Crystal  Functional  Remark  Density [g/cm³]
a-Si-Ta-Al-O (cation ratio Si:Ta:Al = 48:28:24)  ML-r2SCAN+rVV10  a learned potential made the glass  3.97
amorphous Te76N24 oxide  ML-r2SCAN+rVV10  a learned potential made the glass  5.31
a-Si₂₆.₉B₁₀.₃Al₂.₄O₃₅.₇N₂₄.₈  ML-r2SCAN+rVV10  a learned potential made the glass  2.47
amorphous Ca40Sb30Si30 oxide  ML-r2SCAN+rVV10  a learned potential made the glass  3.83
a-Si-Y-Ba-O (cation ratio Si:Y:Ba = 54:23:23)  ML-r2SCAN+rVV10  a learned potential made the glass  3.93
a-In-Si-Zn-Sn-O (cation ratio In:Si:Zn:Sn = 47:20:17:16)  ML-r2SCAN+rVV10  a learned potential made the glass  5.77
amorphous lutetium-titanium-selenium (34 at.% Lu, 18 at.% Ti and 48 at.% Se)  ML-r2SCAN+rVV10  a learned potential made the glass  7.95
a-Ta-Ba-Ga-O (cation ratio Ta:Ba:Ga = 66:19:15)  ML-r2SCAN+rVV10  a learned potential made the glass  6.97
amorphous gallium-selenium (34 at.% Ga and 66 at.% Se)  ML-r2SCAN+rVV10  a learned potential made the glass  4.63
amorphous lutetium-antimony-tellurium (28 at.% Lu, 20 at.% Sb and 52 at.% Te)  ML-r2SCAN+rVV10  a learned potential made the glass  7.06
amorphous germanium-tellurium-selenium (42 at.% Ge, 27 at.% Te and 31 at.% Se)  ML-r2SCAN+rVV10  a learned potential made the glass  4.99
a-Nb-Te-O (cation ratio Nb:Te = 53:47)  ML-r2SCAN+rVV10  a learned potential made the glass  4.90
a-Hf₁₄.₆Zr₁₂.₄Ti₉.₅O₄₅.₂N₁₈.₄  ML-r2SCAN+rVV10  a learned potential made the glass  7.02
Nb₉B metallic glass  ML-r2SCAN  a learned potential made the glass  8.04
a-Y-Zr-Ti-O (cation ratio Y:Zr:Ti = 74:22:4)  ML-r2SCAN+rVV10  a learned potential made the glass  5.18
amorphous Zr-doped Ta₂O₅ (9 cation % Zr)  ML-r2SCAN+rVV10  a learned potential made the glass  7.37